# A fitted model's guesses for possibly hypothetical materials

1. Ta [Im-3m], (110) slab: ML-r2SCAN meta-GGA adsorption energy of O by r2SCAN -2.80 eV
2. Cd3Ag2P10 [R3m], (10-11) slab: an ML model of the study of adsorption in HSE06+D4 (starting from r2SCAN's structures) adsorption energy of CO by HSE06+D4 -0.59 eV
3. Sn2ZrS [Cmcm], (010) slab: ML-BEEF-vdW, on RPBE's structures adsorption energy of H by BEEF-vdW 0.33 eV
4. Sr3Ge [Pm-3m], (310) slab: ML-r2SCAN meta-GGA adsorption energy of F by r2SCAN -3.45 eV
5. HfAlB4 [Immm], (010) surface: ML-RPBE adsorption energy of N by RPBE -1.00 eV
6. LiCuSnTe2 [Pnma], (011) surface: an ML model of the study of adsorption in HSE06 (starting from r2SCAN+rVV10's structures) adsorption energy of S by HSE06 0.27 eV
7. Sn2KGe3 [Amm2], (111) slab: ML-r2SCAN meta-GGA adsorption energy of O by r2SCAN -0.33 eV
8. MoGaTe2 [P1], (01-1) slab: ML-r2SCAN meta-GGA adsorption energy of CO by r2SCAN -0.67 eV